# Predictions of a model fitted to DFT (not first-principles results)

[ML-r²SCAN] Ca2La3Ti2In3Ni9O24 [P21/c], at 300 K: lattice thermal conductivity κ_pure of isotopically pure material = 3.2 W/(m K)
[ML-r²SCAN] orthorhombic Mg3ScS4 [Cmmm] (remark: without LO-TO splitting): highest phonon wavenumber at q = 0 (without LO–TO splitting) = 349 cm-1
[ML-r2SCAN+rVV10] amorphous Ta71Se29 oxide (remark: a learned potential made the glass): Young's modulus (Y) = 76 GPa
[ML-r²SCAN] tetragonal Ti20CrIn16Pd3 [P-4m2]: incompressibility = 102 GPa
[an ML model of the study of adsorption in HSE06 (starting from r2SCAN's structures)] rhombohedral Sc2N [R-3m], (0001) facet: HSE06 ΔE_ads(O) = -3.7 eV
[ML-HSE06 + spin-orbit coupling] In0.4375Al0.0625Ga0.5P/GaAs1−xPx (x = 0.4375) heterostructure, pseudomorphic on AlP(001) (remark: this method failed a lab check): barrier height for electrons going from In0.4375Al0.0625Ga0.5P to GaAs0.5625P0.4375 = 0.1 eV
[ML-r²SCAN] tetragonal PbIr3B [P4mm]: estimated energy band gap = 0.0 eV
[ML-r²SCAN] cubic RhSbTe [P2_13]: average lattice thermal conductivity κL at 300 K without isotope scattering (Boltzmann transport equation, r2SCAN) = 16 W/(m K)
[ML-HSE] ZnAl2SiN4 [P-1], N vacancy (remark: further charges may be stable): (0/+) CTL above the VBM = 3.9 eV
[ML-r2SCAN+rVV10] triclinic Si8H34Zn4N4O18P6 [P-1]: incompressibility = 20 GPa
[ML-r²SCAN] tetragonal Cu2MnGeS4 [I-42m], (110) facet, from the bulk band edges: ionization energy = 5.7 eV
[ML-r2SCAN with hybrid band edges] amorphous Ti0.7Ta0.3O2.15 on GaN (remark: a learned potential made the glass; this method failed a lab check): electron tunneling barrier = 0.8 eV
[ML-r²SCAN] LiYH4 [Pban]: incompressibility = 54 GPa
[ML-HSE] orthorhombic ordered RbCuTe0.5S0.5 [Pmmn]: estimated energy band gap = 2.4 eV
[ML-r²SCAN] hexagonal Y2Sc2Ge6Pt7 [P6_3/mmc]: average linear thermal expansion coefficient at 300 K = 11 ppm/°C
[ML-TASK] orthorhombic MgZn2Te3 [Cmc2_1]: estimated energy band gap = 3.2 eV
[ML-r²SCAN] crystalline Nb3TcC4–a-Al2O3 interface (remark: a learned potential made the glass): work of separation with slabs frozen at the interface geometry = 1.0 J/m^2
[ML-r2SCAN+rVV10] triclinic PtK8H12Se4 [P-1]: incompressibility = 17 GPa
[an ML model of a dielectric-dependent hybrid + spin-orbit coupling] CaxPb1−xTiO3 (x = 0.5)/KxNa1−xSbO3 (x = 0.5) heterostructure, pseudomorphic on Ba0.5Pb0.5TiO3(001) (remark: this method failed a lab check): barrier height for holes going from Ca0.5Pb0.5TiO3 to K0.5Na0.5SbO3 = 1.8 eV
[ML-r²SCAN] monoclinic Ac7InTa8O8N16 [Cm], (001) facet: surface energy σ = 1.4 J/m^2
[ML-r2SCAN+rVV10] amorphous aluminum germanium oxynitride (Ge/(Al+Ge) = 0.48, N/(N+O) = 0.39) (remark: a learned potential made the glass): mass density = 4.0 g/cm^3
[ML-r2SCAN+rVV10 with HSE06 band edges] tetragonal BaTiO3(110) deposited on trigonal MgI2(0001): barrier height for holes going from BaTiO3 to MgI2 = -0.2 eV
[an ML model of the study of a defect (r2SCAN, against HSE06's band edges)] monoclinic Zr2ON2 [C2/m], hydrogen interstitial (remark: further charges may be stable): defect formation energy (DFE) with EF at the center of the band gap, under defect-favoring growth conditions = 0.5 eV
[ML-HSE] monoclinic Ca2La2O5 [P2_1/c], (001) facet, from the bulk band edges: ionization energy = 5.3 eV